A fitted model's guesses for real and hypothetical materials

Sn3Zn on top of amorphous ZrO2 | ML-r2SCAN (remark: a learned potential made the glass) | unrelaxed W_sep 0.5 J/m²